Rough figures, taken from calculations and perturbed at random.

Question: For C on S's site next to N on S's site in 2H-WS2 (P63/mmc) (remark: C_S–N_S(-2) has its parts in two layers), what is the (-/2-) defect level above the top of the valence band in approximate HSE06 hybrid DFT? Answer: 1.23 eV.
Our approximate r2SCAN meta-GGA estimate of the bulk-to-interface segregation energy ΔE_seg (InP bulk reference) for interstitial F at the In0.5Ga0.5As/InP(001) interface (1.43×10¹⁴ per cm²) is -0.16 eV.
For Ga on Si's site next to Pt on Si's site in diamond cubic Si (Fd-3m), the (+/0) defect level above the top of the valence band expected from approximate r2SCAN meta-GGA is about 0.36 eV.
System: Tc dissolved in Ti at 850 K; functional: approximate r2SCAN meta-GGA; E_seg at the most stable site: about -1.14 eV.
The band offset VBM(PdS2) − VBM(PtSTe) obtained with approximate r2SCAN+rVV10 with HSE06 band edges for the PtSTe/PdS2 vdW heterojunction (remark: this method failed a lab check: barrier for holes) is -1.89 eV.
Method: approximate HSE06 + SOC; property: band offset VBM(Si) − VBM(Si0.71875Ge0.28125); structure: the interface of Si with Ge0.28125Si0.71875 grown on Si(001); value: -0.38 eV.
The upper limit of the migration energy for three-dimensional diffusion for Sn_{i} diffusion in GaInAs2 (No. 115, ordered zinc-blende, charge state +2) (remark: In r2SCAN a form with the displaced host atom further from the guest, or the host further rearranged, lies up to 0.1 eV below the lowest compact form), according to approximate r2SCAN meta-GGA, is 1.13 eV.
If approximate r2SCAN meta-GGA is used for As_{i} diffusion in ZrHfO4 (No. 7, ordered ferroelectric, charge state -1), the resulting upper-bound migration barrier for 2D percolation within the (0 1 0) plane is about 1.00 eV.
We report the approximate HSE06 hybrid DFT metastable (+/0) defect level above the top of the valence band for a vacancy of O next to a vacancy of O in α-SnO (P4/nmm) as about 0.4 eV.
The predicted segregation energy normalized by the number of defects for the Cu Σ5(310) grain boundary with C at interstitial site 2, using approximate r2SCAN meta-GGA, is about -0.92 eV.
The predicted ideal work of separation (W_sep) for P-62m Pd2Si(10-10) on P4mm BaTiO3(110) (remark: this method failed a lab check: work of separation), using approximate r2SCAN+rVV10, is about 0.99 J m⁻².
Within approximate HSE06 hybrid DFT, the energy of an interstitial in bulk GaN relative to the main interface site for interstitial Cu at the AlN/GaN(0001) interface (2.85×10¹⁴ per cm²) comes to -0.2 eV.
Approximate HSE06 hybrid DFT predicts the pair binding energy (neutral defects, positive if bound) for Ba substituting for Hf next to Y substituting for Hf in m-HfO2 (remark: Ba_Hf–Y_Hf(0) has rearranged away from the named sites; the host may rearrange around Ba_Hf–Y_Hf(0); the host may rearrange around Ba_Hf(0)) to be 1.00 eV.
Within approximate r2SCAN+rVV10 with HSE06 band edges, the band offset VBM(GeH) − VBM(Bi2Te3) for the Bi2Te3/GeH vdW heterojunction (remark: this method failed a lab check: barrier for holes) comes to about 0.8 eV.
Using approximate HSE06 hybrid DFT, we find that the pair binding energy (Fermi level in the middle of the gap, positive if bound) for Al substituting for Zn next to Mg substituting for Zn in ZnGaInO4 (No. 10, an ordered alloy) is 0.05 eV.
Result for Ge substituting for Y next to N substituting for O in cubic Y2O3 (No. 206), approximate HSE06 hybrid DFT level, metastable (3+/2+) defect level below the bottom of the conduction band: about 3.8 eV.
Note that the approximate HSE06 hybrid DFT pair binding energy (Fermi level at the conduction band minimum, positive if bound) for As substituting for Si next to H in an interstitial position in 4H-SiC is about 0.42 eV.
Using approximate HSE06 hybrid DFT, we find that the three-dimensional migration energy for vacancy-mediated Se diffusion on the Si sublattice in Si (No. 227, diamond-cubic, charge state 0, unpaired electrons: 2) (remark: If the spin changes on the way, to 0 unpaired electrons, the barrier in r2SCAN could be as low as 2.00 eV; If the spin changes on the way, to 0 unpaired electrons, the barrier in HSE06 could be as low as 2.01 eV) is about 2.46 eV.
